Estimates for ideal, clean interfaces

Formula & Theory & Remark & Result \\
\hline
Nb$_{5}$Te$_{4}$ (110) [I4/m] deposited on Cr$_{2}$O$_{3}$ (01$\bar{1}$2) [R$\bar{3}$c] & ML-r2SCAN+rVV10 & this method failed a lab check: work of separation & separation work 1.07 J/m² \\
TiB (101) [Pnma] deposited on LaRu$_{2}$ (100) [Fd$\bar{3}$m] & ML-r2SCAN+rVV10 & - & separation work 4.2 J/m² \\
Ag (110) [Fm$\bar{3}$m] deposited on Cs (110) [Im$\bar{3}$m] & ML-r2SCAN+rVV10 & - & separation work 0.79 J/m² \\
Ti-terminated Ti$_{3}$AlC$_{2}$ (0001)–Ce (001) interface & ML-r2SCAN+rVV10 & this method has passed no lab check, and failed one on pairs that react & ideal work of separation (W$_{sep}$) 2.82 J/m² \\
Au (111) [Fm$\bar{3}$m] deposited on B$_{13}$C$_{2}$ (01$\bar{1}$2) [R$\bar{3}$m] & ML-r2SCAN+rVV10 & - & separation work 2.83 J/m² \\
HoS (100) [Fm$\bar{3}$m] deposited on WN (10$\bar{1}$2) [P$\bar{6}$m2] & ML-r2SCAN+rVV10 & - & separation work 2.59 J/m² \\
P42/mnm RuO2(100) on P63/mmc Ti2AlC(0001) & ML-r2SCAN+rVV10 & - & separation work 5.63 J/m² \\
C (0001) [P6$_{3}$/mmc] deposited on ScB$_{2}$ (10$\bar{1}$1) [P6/mmm] & ML-r2SCAN+rVV10 & - & separation work 0.6 J/m² \\
RbAu (110) [Pm$\bar{3}$m] deposited on Ba$_{5}$Nb$_{4}$O$_{15}$ (0001) [P$\bar{3}$m1] & ML-r2SCAN+rVV10 & - & separation work 0.64 J/m² \\
LiBr (100) [Fm$\bar{3}$m] deposited on CaGeN$_{2}$ (001) [I$\bar{4}$2d] & ML-r2SCAN+rVV10 & - & separation work 0.85 J/m² \\
KCl (001)–W (110) interface & ML-r2SCAN+rVV10 & this method failed a lab check: a work of adhesion's change between two substrates & ideal work of separation (W$_{sep}$) 0.45 J/m² \\
I4/mmm BaO2(001) on P4/nmm SnO(001) & ML-r2SCAN+rVV10 & - & separation work 0.37 J/m² \\
R-3m NaN3(01-12) on P42/mnm SnO2(101) & ML-r2SCAN+rVV10 & - & separation work 0.74 J/m² \\
ScN (100) [Fm$\bar{3}$m] deposited on ScAuSn (100) [F$\bar{4}$3m] & ML-r2SCAN+rVV10 & - & separation work 0.98 J/m² \\
NiGe (011)–Cd (0001) interface & ML-r2SCAN+rVV10 & this method has passed no lab check, and failed one on pairs that react & ideal work of separation (W$_{sep}$) 1.41 J/m² \\
Ru (10$\bar{1}$1) [P6$_{3}$/mmc] deposited on ZrTe (10$\bar{1}$0) [P$\bar{6}$m2] & ML-r2SCAN+rVV10 & - & separation work 2.06 J/m² \\
SrNb$_{4}$O$_{6}$ (001) [P4/mmm] deposited on BiOI (001) [P4/nmm] & ML-r2SCAN+rVV10 & this method failed a lab check: work of separation & separation work 1.04 J/m² \\
CoSi$_{2}$ (110) [Fm$\bar{3}$m] deposited on NbN (10$\bar{1}$1) [P$\bar{6}$m2] & ML-r2SCAN+rVV10 & - & separation work 3.75 J/m² \\
HfTe$_{3}$ (001) [P2$_{1}$/m] deposited on Ba$_{2}$Nb$_{5}$O$_{9}$ (001) [P4/mmm] & ML-r2SCAN+rVV10 & - & separation work 1.22 J/m² \\
ScGe$_{2}$ (010) [Cmcm] deposited on Si (110) [Fd$\bar{3}$m] & ML-r2SCAN+rVV10 & this method failed a lab check: work of separation & separation work 2.47 J/m² \\
Pt-terminated PtCoO$_{2}$ (0001)–Bi (0001) interface & ML-r2SCAN+rVV10 & this method has passed no lab check, and failed one on pairs that react & ideal work of separation (W$_{sep}$) 2.77 J/m² \\
SrHg (111) [Pm$\bar{3}$m] deposited on GaS (0001) [P6$_{3}$/mmc] & ML-r2SCAN+rVV10 & this method failed a lab check: work of separation & separation work 0.72 J/m² \\
Ni$_{3}$P (110) [I$\bar{4}$] deposited on BaH$_{2}$ (001) [Pnma] & ML-r2SCAN+rVV10 & this method failed a lab check: work of separation & separation work 1.17 J/m² \\
NiS (02$\bar{2}$1) [R3m] deposited on VNi$_{3}$ (001) [I4/mmm] & ML-r2SCAN+rVV10 & - & separation work 3.4 J/m² \\